{"compound": "Ni₂YB₂N", "space_group": "I4/mmm, No. 139", "system": "(112)-oriented surface", "method": "ML-r2SCAN", "average surface stress (fxx + fyy)/2 (positive in tension) [N/m]": 1.79}
{"compound": "titanium dioxide (TiO₂)", "space_group": "Pca2₁, No. 29", "system": "(010)-oriented surface", "method": "ML-r2SCAN+U", "average surface stress (fxx + fyy)/2 (positive in tension) [N/m]": -0.01}
{"compound": "Ba-Ga-In compound Ba₃Ga₂In₃", "space_group": "P6₃/mmc, No. 194", "system": "(0001)-oriented surface", "method": "ML-r2SCAN", "average surface stress (fxx + fyy)/2 (positive in tension) [N/m]": 0.42}
{"compound": "Fe-Rh-Pd compound Fe₂RhPd", "space_group": "I4/mmm, No. 139", "system": "(213)-oriented surface", "method": "ML-r2SCAN", "average surface stress (fxx + fyy)/2 (positive in tension) [N/m]": 1.96}
{"compound": "InGeTe3", "space_group": "P-31m", "system": "(0001) surface", "method": "ML-r2SCAN+rVV10", "average surface stress (fxx + fyy)/2 (positive in tension) [N/m]": 0.04}
{"compound": "YbY₆Se₈ (ytterbium yttrium selenide)", "space_group": "R-3, No. 148", "system": "(11-20)-oriented surface", "method": "ML-r2SCAN", "average surface stress (fxx + fyy)/2 (positive in tension) [N/m]": 0.60}
{"compound": "molybdenum(VI) oxide (MoO₃)", "space_group": "P2₁/m, No. 11", "system": "(10-1)-oriented surface", "method": "ML-r2SCAN+rVV10", "average surface stress (fxx + fyy)/2 (positive in tension) [N/m]": 0.55}
{"compound": "Hf3NbIn", "space_group": "Pm-3m", "system": "(111) surface", "method": "ML-r2SCAN", "average surface stress (fxx + fyy)/2 (positive in tension) [N/m]": 1.48}
{"compound": "SnWO4", "space_group": "I41/a", "system": "(112) surface", "method": "ML-r2SCAN", "average surface stress (fxx + fyy)/2 (positive in tension) [N/m]": 0.22}
{"compound": "Sr-Zn-Al compound Sr₂ZnAl₂", "space_group": "C2/m, No. 12", "system": "(11-2)-oriented surface", "method": "ML-r2SCAN", "average surface stress (fxx + fyy)/2 (positive in tension) [N/m]": 0.48}
{"compound": "Hf₆As₅Se", "space_group": "C2/m, No. 12", "system": "(010)-oriented surface", "method": "ML-r2SCAN+rVV10", "average surface stress (fxx + fyy)/2 (positive in tension) [N/m]": 1.68}
{"compound": "Sc₂C₃ (scandium carbide)", "space_group": "I-43d, No. 220", "system": "(110)-oriented surface", "method": "ML-r2SCAN", "average surface stress (fxx + fyy)/2 (positive in tension) [N/m]": -0.09}
{"compound": "RuZn2La4", "space_group": "Immm", "system": "(011) surface", "method": "ML-r2SCAN", "average surface stress (fxx + fyy)/2 (positive in tension) [N/m]": 0.73}
{"compound": "Zr-Mg compound Zr₃Mg₂", "space_group": "P4₂/mnm, No. 136", "system": "(100)-oriented surface", "method": "ML-r2SCAN", "average surface stress (fxx + fyy)/2 (positive in tension) [N/m]": 1.35}
{"compound": "Fe₂MoO₆ (iron molybdenum oxide)", "space_group": "P4₂/mnm, No. 136", "system": "(001)-oriented surface", "method": "ML-r2SCAN+U", "average surface stress (fxx + fyy)/2 (positive in tension) [N/m]": -0.21}
{"compound": "Sr2Ca4YAs8", "space_group": "P6/mmm", "system": "(21-32) surface", "method": "ML-r2SCAN", "average surface stress (fxx + fyy)/2 (positive in tension) [N/m]": 0.42}